{"formula": "Fm-3m CeO2(111)/P6_3/mmc ScAl3C3(0001) interface", "xc": "ML-r2SCAN+rVV10 with HSE06 band edges", "valence band offset ΔE_v (positive if lower in ScAl3C3) [eV]": -2.9}
{"formula": "Fm-3m HgF2(111)/R-3m AgScO2(01-12) interface", "xc": "ML-r2SCAN+rVV10 with HSE06 band edges", "valence band offset ΔE_v (positive if lower in AgScO2) [eV]": -1.8}
{"formula": "Pm-3m Ca3SnO(100)/Amm2 BaTiO3(100) interface", "xc": "ML-r2SCAN+rVV10 with HSE06 band edges", "valence band offset ΔE_v (positive if lower in BaTiO3) [eV]": 4.1}
{"formula": "I4/mmm Ca2ZnN2(001)/Pnnm RuAs2(001) interface, coincidence cell 2", "xc": "ML-r2SCAN+rVV10 with HSE06 band edges", "valence band offset ΔE_v (positive if lower in RuAs2) [eV]": -0.2}
{"formula": "I4/mmm Ba2PbO4(110) on Fm-3m CaF2(111)", "xc": "ML-r2SCAN+rVV10 with HSE06 band edges", "valence band offset ΔE_v (positive if lower in CaF2) [eV]": 3.2}
{"formula": "Cmce Bi2TeO6(110)/Fm-3m MgO(100) interface, coincidence cell 2", "xc": "ML-r2SCAN+rVV10 with HSE06 band edges", "valence band offset ΔE_v (positive if lower in MgO) [eV]": -0.1}
{"formula": "Fm-3m CaF2(111)/Fd-3m Ge(110) interface, coincidence cell 2", "xc": "ML-r2SCAN+rVV10 with HSE06 band edges", "valence band offset ΔE_v (positive if lower in Ge) [eV]": -5.9}
{"formula": "Fm-3m K2Te(111) on Amm2 KNbO3(010)", "xc": "ML-r2SCAN+rVV10 with HSE06 band edges", "valence band offset ΔE_v (positive if lower in KNbO3) [eV]": 2.8}
{"formula": "F-43m ScNiSb(110) on P-4m2 Ga2AsP(112) [zincblende (110)]", "xc": "ML-r2SCAN+rVV10 with HSE06 band edges", "valence band offset ΔE_v (positive if lower in Ga2AsP) [eV]": 0.7}
{"formula": "Pmc2_1 ScAlN2(010) [wurtzite (10-10)]/I-42d MgSiAs2(100) interface", "xc": "ML-r2SCAN+rVV10 with HSE06 band edges", "valence band offset ΔE_v (positive if lower in MgSiAs2) [eV]": -1.7}
{"formula": "Fm-3m Li2S(111) on F-43m GaAs(111)B", "xc": "ML-r2SCAN+rVV10 with HSE06 band edges", "valence band offset ΔE_v (positive if lower in GaAs) [eV]": -1.9}
{"formula": "Cmcm TlI(111) on P-4m2 Si3Ge(112) [diamond structure (110)], fit 2", "xc": "ML-r2SCAN+rVV10 with HSE06 band edges", "valence band offset ΔE_v (positive if lower in Si3Ge) [eV]": -1.1}